Estimates, from a fitted model

For each compound: ML-estimated band gap [eV]; ML-estimated enthalpy of formation ΔH_f [eV/atom]; ML-estimated atomic volume [Å³/atom]; ML-estimated thermal conductivity [W/m·K]; ML-estimated bulk modulus [gigapascals]
BaBr6, 2.38 -1.11 35 0.467 11.8
Ba2AgBr5, 4.32 -2.06 32 0.51 27.6
Rb4(ZrO5)3, 4.70 -2.02 16.3 1.69 47.4
ReSO, 1.26 -1.00 13.8 18.8 188
Cs2Pr3MnAg3Te8, 1.13 -1.11 33 0.56 26.3
Cs2Zn3Se4, 3.19 -1.12 29 0.85 26.3
NbAgSeSO7, 2.98 -1.55 14.0 1.37 41.2
CsCu3TiSe4, 1.77 -0.85 25 1.02 33.8
AgSeO4 [P21/c], 1.15 -0.55 13.9 3.27 37.4
Cs2In2SnO6, 3.16 -1.86 17.4 2.25 73
La3GaCuTe7, 0.96 -1.28 31 0.77 43.6
Pr20W12Ta4O63, 1.19 -3.09 13.3 2.22 150
K2Ga3CuTe6, 1.06 -0.67 32 0.90 24.2
Sr1.9Ca0.1ZnSb2, 0.71 -0.89 31 0.97 40.5
GeS0.98Te0.02, 1.55 -0.35 21 1.66 36.0
BNb0.04N0.96, 3.47 -1.28 8.8 78 143
ordered ZnTe0.5S0.5, 2.54 -0.79 24 5.2 67
CaTl0.16In1.84O4, 3.67 -2.29 12.5 3.51 156
Ba2GeTe4 [Pnma], 1.05 -1.21 37 0.67 24.1
In1.8Cu0.2O3 [R-3c], 2.77 -1.77 12.3 5.7 174
KGaSe3, 2.09 -0.88 29 0.89 20.2
Mn0.52Zn0.48O, 3.20 -1.93 11.5 6.2 141
Mo2SeBr2, 1.56 -0.67 25 1.71 24.7
Sr2LiReO6, 2.47 -2.55 12.2 2.31 102
La4Os3S6O6, 0.45 -2.08 16.6 2.32 110
YbIr4In2Ge4, 0.20 -0.54 18.1 3.13 156
YbBiAs2O8, 3.45 -2.06 13.4 3.21 99
Ca1.98Be0.02NiN2 [I4/mmm], 1.19 -0.81 15.6 5.8 83
EuSm1.92Y0.08Se4, 1.49 -2.19 27 1.10 62
CsBaGdTe3, 2.38 -1.71 41 0.83 22.3
Cs3Fe2S4 [Pnma], 1.48 -1.13 31 1.42 20.6
ScZnGaSe4, 1.99 -1.17 24 1.70 44.6